Approximate values: calculated results with some random noise added.

For reference, the approximate HSE E_bind (neutral pair from neutral constituents, positive = bound) for Sr on Hf's site next to a vacancy of O in HfO2 (Pca21) is about 7.01 eV.
Approximate r²SCAN energy change on moving the impurity from bulk germanium to the interface for GaAs on Ge(110) with P incorporated on Ge sites at the interface (2D concentration of 1.46×10¹⁴ atoms per cm²): about -0.1 eV.
The approximate r²SCAN value of the ΔE relative to the closest pair (lowest found, q = +2, d = 4.71 Å) for Bi on Ge's site next to P on Ge's site in diamond-cubic Ge (Fd-3m) is -0.19 eV.
The approximate HSE number for the migration barrier in all three dimensions of interstitial Ni (Ni_i) diffusion in yttrium sesquioxide (Ia-3, cubic, bixbyite, neutral charge state) is 1.38 eV.
Note that the approximate HSE energy barrier for migration along [1 1 0] for S migration by the interstitial mechanism in GeO2 (P42/mnm, rutile, charge +2) is 2.5 eV.
In the case of Be migration by the interstitial mechanism in HfO2 (P21/c, monoclinic, charge +2), the 3D migration energy E_m (upper bound) from approximate r²SCAN is 3.25 eV.
Applied to substitutional S on the As or P site at the In0.5Ga0.5P/GaAs(001) heterointerface (2D concentration of 1.56×10¹⁴ atoms per cm²), approximate r²SCAN gives the segregation energy from bulk GaAs as about -0.18 eV.
With the approximate r²SCAN functional, the segregation energy from bulk GaAs for substitutional Te on the As or P site at the In0.5Ga0.5P/GaAs(001) heterointerface (2D concentration of 0.78×10¹⁴ atoms per cm²) works out to -0.04 eV.
